Rough figures, taken from calculations and perturbed at random.

If approximate r2SCAN meta-GGA is used for the interface of InAs on GaSb(001), the resulting valence band offset (InAs less GaSb) is about -0.31 eV.
The valence band offset (Si0.5Ge0.5 less Ge) for the Si₀.₅Ge₀.₅/Ge(001) heterointerface (remark: the alloy is an ordered stand-in), according to approximate r2SCAN meta-GGA, is -0.16 eV.
The valence band offset (Si0.5Ge0.5 less Si) that approximate HSE06 hybrid DFT assigns to the Si₀.₅Ge₀.₅/Si(110) heterointerface (remark: the alloy is an ordered stand-in) is about 0.4 eV.
For the Si₀.₅Ge₀.₅/Si(001) heterointerface (remark: the alloy is an ordered stand-in), we find the approximate r2SCAN meta-GGA valence band offset (Si0.5Ge0.5 less Si) to be 0.35 eV.
The table lists the approximate HSE06 hybrid DFT valence band offset (GaAs less Ge) for the interface of GaAs on Ge(110) as -0.73 eV.
Using approximate HSE06 hybrid DFT, we find that the valence band offset (Al0.25Ga0.75N less GaN) for the Al₀.₂₅Ga₀.₇₅N-on-GaN(0001) heterointerface is about 0.04 eV.
The table lists the approximate r2SCAN meta-GGA valence band offset (In0.5Ga0.5As less InP) for the In₀.₅Ga₀.₅As-on-InP(001) heterointerface as 0.22 eV.
For reference, the approximate HSE06 hybrid DFT valence band offset (Si0.5Ge0.5 less Si) for the Si₀.₅Ge₀.₅/Si(001) heterointerface (remark: the alloy is an ordered stand-in) is about 0.58 eV.
Going by approximate HSE06 hybrid DFT, the valence band offset (In0.5Al0.5As less In0.5Ga0.5As) for the interface of In0.5Al0.5As on In0.5Ga0.5As(001) should be -0.28 eV.
Within the approximate HSE06 hybrid DFT approximation, the valence band offset (Si0.5Ge0.5 less Si) for the Si₀.₅Ge₀.₅/Si(111) heterointerface (remark: the alloy is an ordered stand-in) takes the value 0.5 eV.
Estimated valence band offset (AlN less GaN) for the AlN-on-GaN(0001) heterointerface (approximate r2SCAN meta-GGA): -0.54 eV.
Property: valence band offset (In0.5Al0.5P less In0.5Ga0.5P); system: the In₀.₅Al₀.₅P-on-In₀.₅Ga₀.₅P(001) heterointerface; approximate r2SCAN meta-GGA value: -0.35 eV.
For the Si₀.₇₅Ge₀.₂₅/Si(110) heterointerface (remark: the alloy is an ordered stand-in), approximate r2SCAN meta-GGA gives the valence band offset (Si0.75Ge0.25 less Si) as 0.07 eV.
Within the approximate HSE06 hybrid DFT approximation, the valence band offset (Al0.25Ga0.75As less GaAs) for the Al₀.₂₅Ga₀.₇₅As-on-GaAs(001) heterointerface takes the value about -0.16 eV.
For the valence band offset (In0.5Al0.5As less InP) of the In₀.₅Al₀.₅As-on-InP(001) heterointerface, approximate HSE06 hybrid DFT yields 0.10 eV.
